Within ML-r2SCAN, a neutral Ge-site vacancy in La6V2Zn30Cr9Ge15 in No. 6 (Ge-rich chemical potentials) is found to have a ΔM_net of 0.28 μ_B.